Calculated results with some random noise added

Calculations on the 1NN complex of a single As atom replacing Ga with substitutional Si on the Ga site in zinc-blende GaAs in F-43m with approximate HSE06 (remark: the host may rearrange around As_Ga–Si_Ga(-1); at or just beyond a band edge in HSE06) yield a +1/-1 charge-state transition energy above the VBM of 1.35 eV. Calculations on the 0 state of Mn in interstitial configuration in rhombohedral LaAlO3 (unpaired electrons: 1) with approximate r2SCAN yield a migration enthalpy (along [1 2 -1]) of 2.17 eV.